Wherever a method is named below, the value is a machine-learned estimate of what it would give, not a calculation or measurement. Some random noise has been added.

Turning to a Na substitutional on Ce paired with a F substitutional on O in fluorite ceria, the estimated HSE06 E_bind for neutral pair from neutral constituents (energy cost of separating the pair) amounts to 3.2 eV.
Here the binding energy (positive if they attract) (between neutral defects) for a defect pair of the hydrogen interstitial and a substitutional hydrogen impurity at the oxygen site in o-hafnium dioxide (No. 29) is given by estimated HSE06 as 2.5 eV.
The estimated HSE06 prediction for the defect-pair binding energy (all species neutral, positive for attraction) of Cr on the Mo sublattice and the Zn adatom in adjacent positions in the ML MoSe$_{2}$ lattice is 1.5 eV.
Our estimated HSE06 estimate of the binding energy (positive if they attract) (between neutral defects) for P on N's site next to interstitial N in beta-Si3N4 (P63/m) is 3.65 eV.
Using estimated HSE06, we find that the binding energy E_b for neutral pair from neutral constituents (positive if bound) for the C–Zn complex (C_i–Zn_i) in rutile SnO2 is about 1.0 eV.
For the binding energy (separated minus paired, all defects neutral) of ML MoTe$_{2}$ containing the Ta adatom and As substituting for Te as nearest neighbours, estimated HSE06 yields about 0.6 eV.
Estimated HSE06 puts the association energy (energy cost of separating the pair) for neutral defects for a defect pair of a Si vacancy defect and Zn at the Si position (Vac(Si)–Zn(Si)) in hafnon (hafnium silicate) at about 1.74 eV.
Property: pairing energy (neutral pair from neutral constituents, > 0 is attractive); system: a chlorine substitutional on oxygen adjacent to a germanium vacancy in rutile germania; estimated HSE06 value: 5.7 eV.
